Estimates for ideal, clean interfaces

{"formula": "P63/mmc Mg(10-11) on Cmcm BaPd(111)", "xc": "estimated r²SCAN+rVV10", "work of separation [J m-2]": 1.47}
{"formula": "Sb2Se3 (100) grown on BeTe (110)", "xc": "estimated r²SCAN+rVV10", "work of separation [J m-2]": 0.28}
{"formula": "Mo2C (101) grown on SrMg2N2 (0001)", "xc": "estimated r²SCAN+rVV10", "remark": "this method failed a lab check: work of separation", "work of separation [J m-2]": 2.59}
{"formula": "P-3m1 PtTe2(0001) on Fm-3m Co(100)", "xc": "estimated r²SCAN+rVV10", "work of separation [J m-2]": 1.83}
{"formula": "PbSe (110) grown on monoclinic Ga2O3 (100)", "xc": "estimated r²SCAN+rVV10", "work of separation [J m-2]": 0.45}
{"formula": "NbSi2 (0001) grown on hexagonal CdSe (0001)A", "xc": "estimated r²SCAN+rVV10", "remark": "this method failed a lab check: work of separation", "work of separation [J m-2]": 1.06}
{"formula": "Fm-3m Al(111) on I4/mmm Bi2O2Te(112)", "xc": "estimated r²SCAN+rVV10", "remark": "this method failed a lab check: work of separation", "work of separation [J m-2]": 0.86}
{"formula": "Rb2Se3 (010) grown on PtS (101)", "xc": "estimated r²SCAN+rVV10", "work of separation [J m-2]": 0.6}
{"formula": "cubic La (100) grown on WB2 (0001)", "xc": "estimated r²SCAN+rVV10", "work of separation [J m-2]": 3.65}
{"formula": "HoHg (110) grown on AgBr (100)", "xc": "estimated r²SCAN+rVV10", "remark": "this method failed a lab check: work of separation", "work of separation [J m-2]": 1.58}
{"formula": "Al-terminated Ti2AlC (0001) (211 MAX structure)/Ir (111) interface", "xc": "estimated r²SCAN+rVV10", "remark": "this method has passed no lab check, and failed one on pairs that react", "work of separation [J m-2]": 4.92}
{"formula": "Pd (110) grown on Sr2NI (11-20)", "xc": "estimated r²SCAN+rVV10", "remark": "this method failed a lab check: work of separation", "work of separation [J m-2]": 1.86}
{"formula": "Hf2Ge (112) grown on Ba3Nb2O8 (0001)", "xc": "estimated r²SCAN+rVV10", "remark": "this method failed a lab check: work of separation", "work of separation [J m-2]": 1.05}
{"formula": "SrMoO4 (001) grown on hexagonal Si3N4 (0001)", "xc": "estimated r²SCAN+rVV10", "work of separation [J m-2]": 2.15}
{"formula": "Pm-3m LiTl(110) on Fd-3m LaRh2(111)", "xc": "estimated r²SCAN+rVV10", "work of separation [J m-2]": 2.01}
{"formula": "Fd-3m C(110) on Fm-3m CeO2(111)", "xc": "estimated r²SCAN+rVV10", "work of separation [J m-2]": 1.46}
{"formula": "Ti8C5 (01-15) grown on NbFeSb (110)", "xc": "estimated r²SCAN+rVV10", "remark": "this method failed a lab check: work of separation", "work of separation [J m-2]": 2.66}
{"formula": "B-terminated TiB2 (0001) (aluminium diboride structure)/Sb (0001) interface", "xc": "estimated r²SCAN+rVV10", "remark": "this method has passed no lab check, and failed one on pairs that react", "work of separation [J m-2]": 1.4}
{"formula": "P4/mmm Sr2Nb5O9(001) on Fm-3m SnF3(100)", "xc": "estimated r²SCAN+rVV10", "remark": "this method failed a lab check: work of separation", "work of separation [J m-2]": 2.79}
{"formula": "Po (100) grown on TiIr3 (100)", "xc": "estimated r²SCAN+rVV10", "work of separation [J m-2]": 2.57}
{"formula": "SrMg (111) grown on LuIr2 (111)", "xc": "estimated r²SCAN+rVV10", "work of separation [J m-2]": 2.76}
{"formula": "CaTiO3 (001) grown on cubic GaN (110)", "xc": "estimated r²SCAN+rVV10", "work of separation [J m-2]": 1.72}
{"formula": "P63/mmc Co(10-10) on Pna21 BiInO3(010)", "xc": "estimated r²SCAN+rVV10", "remark": "this method failed a lab check: work of separation", "work of separation [J m-2]": 1.72}
{"formula": "P-6m2 LiPd(10-10) on I-42m Cu2CdGeTe4(001)", "xc": "estimated r²SCAN+rVV10", "remark": "this method failed a lab check: work of separation", "work of separation [J m-2]": 1.6}
{"formula": "Rh (100) grown on CaNb2O4 (100)", "xc": "estimated r²SCAN+rVV10", "remark": "this method failed a lab check: work of separation", "work of separation [J m-2]": 2.39}
{"formula": "TiB (001) grown on MgAg (111)", "xc": "estimated r²SCAN+rVV10", "work of separation [J m-2]": 2.49}
{"formula": "Ni2Ge (100) grown on Pt3Ge2 (101)", "xc": "estimated r²SCAN+rVV10", "work of separation [J m-2]": 2.36}
{"formula": "Ba3MgNb2O9 (0001) grown on LaGaO3 (110)", "xc": "estimated r²SCAN+rVV10", "work of separation [J m-2]": 1.87}
{"formula": "Pd2Si (0001) grown on SrSn2As2 (0001)", "xc": "estimated r²SCAN+rVV10", "work of separation [J m-2]": 1.28}
{"formula": "Pd2Si (0001) grown on ScPt3 (111)", "xc": "estimated r²SCAN+rVV10", "work of separation [J m-2]": 3.33}
{"formula": "NdSe (100) grown on MgAl2C2 (0001)", "xc": "estimated r²SCAN+rVV10", "remark": "this method failed a lab check: work of separation", "work of separation [J m-2]": 1.01}
{"formula": "AlPO4 (10−12) (berlinite structure)/CuPd (110) interface", "xc": "estimated r²SCAN+rVV10", "remark": "this method failed a lab check: a work of adhesion's change between two substrates", "work of separation [J m-2]": 0.56}